# Output of a DFT surrogate

With ML-r2SCAN+rVV10, we obtain for Ga₂ScInO₆ in P-31c a predicted VBM–CBM gap of 3.2 eV.
With ML-r2SCAN+rVV10, we obtain for Rb₂MgSn₂S₆ in C2/m (at a temperature of 300 K) a κ_lat without phonon-isotope scattering of 2.3 W/m-K.
Calculations on AgMgGaS₃ in Cm with ML-r2SCAN+rVV10 yield a hole effective mass m_p* of 1.1 m_e.
Calculations on Zr₂₄AlGa₂Cu₆ in I4₁/amd with ML-r2SCAN meta-GGA yield a ħω_p of 1.9 eV.
With ML-HSE06+SOC, we obtain for In0.4375Al0.5625Sb/In0.3125Al0.6875Sb on InP(001) (remark: this method failed a lab check) a band offset VBM(In₀.₄₃₇₅Al₀.₅₆₂₅Sb) − VBM(In₀.₃₁₂₅Al₀.₆₈₇₅Sb) of 0.1 eV.
Calculations on amorphous silicon tantalum oxynitride (Ta/(Si+Ta) = 0.14, N/(N+O) = 0.4) with an ML model of a learned potential yield a mass per unit volume of 3.5 g/cc.
Calculations on amorphous Zr54Ti37Fe9 with ML-r2SCAN meta-GGA (remark: a learned potential made the glass; the modulus is about 15% above a fully relaxed glass's) yield an elastic modulus (E) of 69 GPa.
Calculations on I4/mmm Y2BiO2(001) on P-4m2 AlGaAs2(100) [zincblende (110)] with ML-r2SCAN+rVV10 (remark: this method failed a lab check) yield a work of separation of 2.0 J/m².